Properties predicted by machine learning for known or invented materials.

## MgZrCu3 (space group Cmcm, No. 63)
ML-r²SCAN results
C_abs/V of a small sphere in water (400–700 nm): 19.8 μm²/μm³